Values estimated by a neural network for possibly hypothetical materials (not calculations).

We ran ML-r2SCAN+rVV10 on the (010) surface of K2UBr5 [Pnma] and found that its ionization potential (IP) is 3.93 eV.
We ran ML-r²SCAN on a (301) slab of Ca<sub>4</sub>Bi<sub>2</sub>Te [#122] and found that its surface formation energy is 0.63 J/m².
When Sc<sub>2</sub>O<sub>3</sub>-ZrO<sub>2</sub> glass (molar ratio 80.2:19.8) is calculated with ML-r2SCAN with HSE06's shift (remark: a learned potential made the glass; this method failed a lab check), the estimated Tauc gap is 5.32 eV.
We ran ML-r2SCAN+rVV10 on amorphous Ge32Si30Mn26Sn12 (remark: a learned potential made the glass) and found that its energy of formation ΔE<sub>f</sub> is 0.19 eV/atom.
We ran ML-r²SCAN on Li<sub>2</sub>ZnGeSe<sub>4</sub> [#31] (remark: without LO-TO splitting) and found that its highest-frequency Γ mode without LO–TO splitting is 360 cm-1.
We ran ML-r²SCAN on SrMg<sub>6</sub>Au<sub>4</sub> [#187] and found that its intraband plasma frequency is 4.99 eV.
When Pt5In [C2/m] is calculated with ML-r²SCAN, the estimated energy gap is 0.00 eV.
When Ba<sub>2</sub>PCl(01-12) covered by tetragonal HfO<sub>2</sub>(001) is calculated with ML-r2SCAN+rVV10 with HSE06 band edges, the valence band lineup (film measured from the substrate) is -4.30 eV.
We ran ML-r2SCAN+rVV10 on Ta<sub>3</sub>AsSe<sub>8</sub> [#166] and found that its formation energy is -0.70 eV/atom.
We ran ML-r2SCAN+rVV10 on C<sub>4</sub>H<sub>10</sub>HgS<sub>2</sub> [#15] and found that its m<sub>h</sub> is 2.93 m₀.
When the (0001) surface of Cu19Te2 [P-3] is calculated with ML-RPBE, the RPBE-calculated adsorption energy E<sub>ads</sub> for CH<sub>3</sub> is 1.44 eV.
We ran ML-r2SCAN+U on a learned potential's paths on O vacancy (Vac<sub>O</sub>) diffusion in PdO<sub>2</sub> [#14] (ion charge: -2, path: the easiest) and found that its migration barrier is 1.60 eV.